Estimates, from a fitted model

# ML-estimated lattice parameter c [Å]
ZnGdTeF (P4/nmm) 11.40
Mn₀.₇₈Zn₃.₂₂ (P4/mmm) 5.29
Mo₀.₅₇Ta₀.₄₃Se₂ (R3m) 19.80
Au₄HoSi₂ (P4₂/mnm) 7.57
NaBTe₂ (R3̄c) 9.58
Li₂GeSi₃O₉ (P6₃/m) 9.00
NaRb₄H₃S₄O₁₆ (P4₁) 9.23
Bi₅Sm₉O₅ (P4/n) 8.21
Sr₀.₉₂Ca₀.₀₈LaPO₅ (P3₁21) 7.70
CaNiF4 (I4/mcm) 7.92
BaMg4Sn3 (P4/mmm) 10.48
Ba₃Ta₂Cd₀.₉₈Ni₀.₀₂O₉ (P3̄m1) 6.70
PdRb₂B₂ (P3̄m1) 9.18
LaLi₃Se₂O₉ (P6₃/mmc) 11.86
LaSPt₂ (P6₃/mmc) 9.85
Co₁₂P₇Zn₂ (P6̄) 3.752
MnTl₃Br₅ (I4/mcm) 10.28
Sr2MgO2Cl2 (I4/mmm) 17.20
DyKF₄ (P3₂) 8.64
Mn₀.₅Zn₀.₅ZrO₃ (R3̄) 11.91
GaMnHo₃S₇ (P6₃) 6.09
Mn₂CoO₂Sr₂Hf₂ (I4/mmm) 13.96
Ir₂PrO₂C (I4/mmm) 6.63
Ir₆Sr₆Pr (P6/mmm) 7.90
DyAs₉Ni₄Sn₆ (P4₂/nmc) 11.70
RhN3 (I4/mmm) 8.62
EuAgAsS₄ (I4₁/acd) 11.22
NdCsSe₃O₈ (R3̄) 15.25
GaAs₃F₁₈ (P3̄c1) 10.81
NiCaB (P4/nmm) 8.24
CdV₂BaLi₂O₈ (P3̄) 8.50
Sr₀.₉Ba₀.₁AgTeF (P4/nmm) 10.10